Task: estimate the ML-r2SCAN+rVV10 result for H₁₂C₁₃SO₂ [Fdd2].
Answer: predicted band gap 3.02 eV

Q: What does ML-DFT-r2SCAN give for Ag₈Sb₅Sc₃Yb₂ [P4̄m2]?
A: The predicted band gap is 0.00 eV.

Q: What does ML-r2SCAN+rVV10 with HSE06 band edges give for TaN (101̄0) (P6̄m2) on top of TlSbTe₂ (101̄4), coincidence cell 3 (remark: this method failed a lab check)?
A: The electron barrier is 0.25 eV.

Task: estimate the ML-r2SCAN+rVV10 with HSE06 band edges result for Ba₂SnO₄ (001) deposited on Ga₂AsP (100) [zincblende (110)], coincidence cell 2.
Answer: valence offset (film less substrate) -2.07 eV

Task: estimate the ML-r2SCAN on a learned potential's paths result for Ru vacancy diffusion in NiRu₂Sb [F4̄3m] (path: the easiest).
Answer: migration barrier 1.85 eV

Q: What does ML-r2SCAN+rVV10 give for a neutral S-site vacancy in In₃S₄Ta [I4̄3m] (sulfur-rich environment)?
A: The defect formation energy is 3.24 eV.

Q: What does ML-r2SCAN with HSE06 band edges give for a P-for-S substitution in CaS₄Sc₂ [Pnma] (remark: further charges may be stable)?
A: The transition level above valence band (+1/0) is 0.62 eV.

Task: estimate the ML-DFT-r2SCAN result for C₃Tb₂V₂ [C2/m].
Answer: energy of formation -0.57 eV per atom

Task: estimate the ML-r2SCAN with HSE06 band edges result for a H interstitial defect in tetragonal O₄PTb (at the allowed chemical potentials that minimize its formation energy) (remark: further charges may be stable).
Answer: formation energy with Fermi level in mid gap 2.21 eV

Q: What does ML-DFT-r2SCAN give for amorphous Co₆₇Si₁₇P₁₆ (remark: a learned potential made the glass)?
A: The formation energy is -0.20 eV/atom.

Task: estimate the ML-DFT-r2SCAN result for the (130) facet of BiO₆VZn₂ [Cmc2₁] (from the bulk band edges).
Answer: ionization potential 6.77 eV

Q: What does ML-DFT-r2SCAN give for crystalline TaCrN2 on amorphous HfSiO4 with 7 O/nm² between them (remark: a learned potential made the glass; this method failed a lab check)?
A: The effective work function is 5.56 eV.

Q: What does ML-r2SCAN+rVV10 give for AsGaP₂SiZn [P1̄]?
A: The bulk modulus is 86 GPa.

Task: estimate the ML-r2SCAN+rVV10 result for In₂MgSe₃Te [P1] (temp. 300 K).
Answer: isotopically pure lattice thermal conductivity 4.0 W/(m K)

Task: estimate the ML-DFT-r2SCAN result for PdSn3 on Si(110), with segregated As.
Answer: interface energy 0.60 J/m²

Q: What does ML-HSE06+SOC give for the junction between InAs and InₓAl₁₋ₓP (x = 0.6875) grown on Ge(110) (remark: this method failed a lab check)?
A: The hole barrier from the first layer into the second is 0.93 eV.

Q: What does ML-r2SCAN on a learned potential's paths give for Rb vacancy diffusion in O₄Rb₃V [P4̄3n] (ion charge: 1, path: the easiest)?
A: The migration barrier is 0.40 eV.

Task: estimate the ML-RPBE result for the (101) surface of Al4S3 [Pnnm].
Answer: adsorption energy of N by RPBE -0.97 eV

Task: estimate the ML-r2SCAN+rVV10 result for Ge₂H₆Se₄Zn [P2₁].
Answer: predicted band gap 2.51 eV

Task: estimate the ML-r2SCAN+rVV10 result for the (131) surface of Sc2TaS5 [C2/m].
Answer: work function 4.51 eV

Q: What does ML-HSE06+SOC give for InAs/In0.0625Ga0.9375As0.3125Sb0.6875 on In0.875Ga0.125P(110) (remark: this method failed a lab check)?
A: The electron barrier from the first layer into the second is 0.67 eV.

Task: estimate the ML-DFT-r2SCAN result for the (103) surface of ThW2Si2C [P4/mmm].
Answer: work function 4.03 eV

Task: estimate the ML-r2SCAN+rVV10 result for the (102) facet of ordered Cs₀.₅K₀.₅CaBi [P4mm].
Answer: ionization potential 2.96 eV

Task: estimate the ML-DFT-r2SCAN result for Au₂Ca₅Te [I4/mmm].
Answer: predicted band gap 0.00 eV